Values estimated by a neural network (not calculations).

ML-r²SCAN+rVV10 with HSE06 band edges run on NiAl(110)/single-layer arsenene contact (remark: this method failed a lab check) finished: n-type SBH = 0.66 eV
ML-r²SCAN with HSE06's shift run on melt-quenched amorphous Ge₅As₁₉S₇₆ (remark: a learned potential made the glass; this method failed a lab check) finished: estimated Tauc gap = 2.30 eV